Within ML-DFT-r2SCAN, monoclinic Ag₂CoO₅ (C2/c) is found to have a Young's modulus of elasticity of 121 GPa.
orthorhombic CaGe₂OsW (Cmc2₁) was studied in ML-DFT-r2SCAN, where its Young's modulus of elasticity equals 154 GPa.
Within ML-r2SCAN+rVV10, orthorhombic GaCu₃As₂Ru (Amm2) is found to have a Young's modulus of elasticity of 115 GPa.
Gd3NbO6 (R-3) was studied in ML-r2SCAN+U, where its Young's modulus of elasticity equals 138 GPa.
orthorhombic Nb₃AlSi₂Sn₃ (Pmmn) was studied in ML-r2SCAN+rVV10, where its Young's modulus of elasticity equals 248 GPa.
Within ML-DFT-r2SCAN, monoclinic SmAl₃O₆ (C2/c) is found to have a Young's modulus of elasticity of 210 GPa.
orthorhombic RbPaCu₂Sb₂S₆ (Pmn2₁) was studied in ML-DFT-r2SCAN, where its Young's modulus of elasticity equals 41.0 GPa.
tetragonal Y₂Mg₂CrPdRh₂ (I4/mmm) was studied in ML-DFT-r2SCAN, where its Young's modulus of elasticity equals 109 GPa.
tetragonal ordered Mg₀.₂₅Cd₀.₂₅Zn₀.₅Se (I4̄2m) was studied in ML-r2SCAN+rVV10, where its Young's modulus of elasticity equals 56 GPa.
Within ML-DFT-r2SCAN, tetragonal Rh₂CuPt₃Si₄ (P4̄m2) is found to have a Young's modulus of elasticity of 189 GPa.
triclinic Pu₄P₄BrClF₂ (P1) was studied in ML-r2SCAN+rVV10, where its Young's modulus of elasticity equals 88 GPa.
monoclinic Ba₂SiInO₆ (P2₁/c) was studied in ML-DFT-r2SCAN, where its Young's modulus of elasticity equals 111 GPa.